Values estimated by a neural network for materials that may not exist (not calculations).

triclinic TcCsH₂F₈ (P1̄, No. 2)
functional: ML-r2SCAN
strongest IR peak position: 2774 cm^-1

monoclinic SnGaTa₅Mg₈O₂₄ (P2/m, No. 10)
functional: ML-r2SCAN
strongest IR peak position: 378 cm^-1

cubic HgMg₃S₄ (P4̄3m, No. 215)
functional: ML-r2SCAN
strongest IR peak position: 326 cm^-1

orthorhombic CaSrBaSbAs (Cmc2₁, No. 36)
functional: ML-r2SCAN+rVV10 and r2SCAN
strongest IR peak position: 165 cm^-1

triclinic MgCa₂BaSi₂O₈ (P1̄, No. 2)
functional: ML-r2SCAN
strongest IR peak position: 920 cm^-1

orthorhombic Li₃Y₂Rh₃O₉ (Amm2, No. 38)
functional: ML-r2SCAN
strongest IR peak position: 492 cm^-1

orthorhombic HfAl₂CaO₆ (Pmn2₁, No. 31)
functional: ML-r2SCAN and HSE06
strongest IR peak position: 425 cm^-1

HoCoMoO5 (C2)
functional: ML-r2SCAN+U and HSE06
strongest IR peak position: 530 cm^-1

monoclinic SnCaBa₂Te₄ (P2/m, No. 10)
functional: ML-r2SCAN+rVV10 and r2SCAN
strongest IR peak position: 97 cm^-1

tetragonal GaInMnO₄ (I4̄, No. 82)
functional: ML-r2SCAN+rVV10 and PBEsol+U
strongest IR peak position: 511 cm^-1

monoclinic SbHgSe₂Br (C2/m, No. 12)
functional: ML-r2SCAN+rVV10 and PBEsol+U
strongest IR peak position: 81 cm^-1

triclinic MnSr₂TeO₆ (P1̄, No. 2)
functional: ML-r2SCAN+U and HSE06
strongest IR peak position: 553 cm^-1

monoclinic Cu₃Cs₄H₁₀ (C2, No. 5)
functional: ML-r2SCAN and HSE06
strongest IR peak position: 1041 cm^-1

Li2MnF6 (P-31m)
functional: ML-r2SCAN and HSE06
strongest IR peak position: 524 cm^-1

orthorhombic Mo₂Ni₂Yb₂S₂O₁₅ (Iba2, No. 45)
functional: ML-r2SCAN+U and HSE06
strongest IR peak position: 958 cm^-1

tetragonal AsVO₅ (P4/n, No. 85)
functional: ML-r2SCAN
strongest IR peak position: 788 cm^-1

LaYZn3Ga2Se9 (R3)
functional: ML-r2SCAN
strongest IR peak position: 194 cm^-1

tetragonal AlInBaSe₄ (P4/nbm, No. 125)
functional: ML-r2SCAN+rVV10 and r2SCAN
strongest IR peak position: 311 cm^-1

monoclinic Ta₂Cu₃O₈ (P2₁/c, No. 14)
functional: ML-PBEsol+U
strongest IR peak position: 525 cm^-1

orthorhombic GaFeZnO₄ (Imma, No. 74)
functional: ML-r2SCAN+U and HSE06
strongest IR peak position: 347 cm^-1

CuInHfS3 (Cmcm)
functional: ML-r2SCAN
strongest IR peak position: 135 cm^-1

BiRhS (P213)
functional: ML-r2SCAN
strongest IR peak position: 238 cm^-1

rhombohedral CrPdF₆ (R3̄, No. 148)
functional: ML-r2SCAN and HSE06
strongest IR peak position: 526 cm^-1

orthorhombic W₃Lu₂O₁₂ (Pbcn, No. 60)
functional: ML-r2SCAN and HSE06
strongest IR peak position: 878 cm^-1